Learned estimates of DFT results for materials that may not exist (not simulated directly).

amorphous Fe63B21Mo7Al9; ML-r²SCAN (remark: a learned potential made the glass); average coordination number Z 12.1
a-Co79Si12B4P5; ML-r²SCAN (remark: a learned potential made the glass); average coordination number Z 12.2
melt-quenched amorphous Si33C61H6 (mass density 2.537 g cm⁻³); ML-r²SCAN+rVV10 (remark: a learned potential made the glass; the potential biases the coordination); average coordination number Z 3.7
a-Fe39Co34Ta18Au9; ML-r²SCAN (remark: a learned potential made the glass); average coordination number Z 12.5
melt-quenched amorphous N55H45 (mass density 1.895 g cm⁻³); ML-r²SCAN+rVV10 (remark: a learned potential made the glass; the potential biases the coordination); average coordination number Z 3.7
melt-quenched amorphous Hf8C84H8 (mass density 2.265 g cm⁻³); ML-r²SCAN+rVV10 (remark: a learned potential made the glass; the potential biases the coordination); average coordination number Z 3.3
melt-quenched amorphous Ga35Se12S53; ML-r²SCAN+rVV10 (remark: a learned potential made the glass); average coordination number Z 3.1
melt-quenched amorphous Bi40Se60; ML-r²SCAN+rVV10 (remark: a learned potential made the glass); average coordination number Z 3.5
amorphous Si26Ga33Hf41; ML-r²SCAN+rVV10 (remark: a learned potential made the glass); average coordination number Z 10.5
a-Fe48Co24B28; ML-r²SCAN (remark: a learned potential made the glass); average coordination number Z 12.1
melt-quenched amorphous Mg24Ge22As48Se6; ML-r²SCAN+rVV10 (remark: a learned potential made the glass); average coordination number Z 4.4
melt-quenched amorphous Co31Si64O5 (mass density 2.295 g cm⁻³); ML-r²SCAN+rVV10 (remark: a learned potential made the glass; the potential biases the coordination); average coordination number Z 5.2
a-Co60Zr23Sb17; ML-r²SCAN (remark: a learned potential made the glass); average coordination number Z 11.6
a-Co71B20P9; ML-r²SCAN (remark: a learned potential made the glass); average coordination number Z 11.8
a-Ti83Mg17; ML-r²SCAN (remark: a learned potential made the glass); average coordination number Z 12.1
melt-quenched amorphous Ga31Te26Se43; ML-r²SCAN+rVV10 (remark: a learned potential made the glass); average coordination number Z 2.9
amorphous Zn25As33S42; ML-r²SCAN+rVV10 (remark: a learned potential made the glass); average coordination number Z 3.3
a-W55Ni15Si30; ML-r²SCAN (remark: a learned potential made the glass); average coordination number Z 12.2
a-Co85B8P7; ML-r²SCAN (remark: a learned potential made the glass); average coordination number Z 12.2
melt-quenched amorphous Ga26Ge11Te50Se13; ML-r²SCAN+rVV10 (remark: a learned potential made the glass); average coordination number Z 3.0
a-Fe47W14Ta7B32; ML-r²SCAN (remark: a learned potential made the glass); average coordination number Z 11.7
a-Ni71La29; ML-r²SCAN (remark: a learned potential made the glass); average coordination number Z 11.0
amorphous B39Co24Fe37; ML-r²SCAN (remark: a learned potential made the glass); average coordination number Z 11.7
amorphous In41N24H35 at 2.407 g/cm³; ML-r²SCAN+rVV10 (remark: a learned potential made the glass; the potential biases the coordination); average coordination number Z 4.5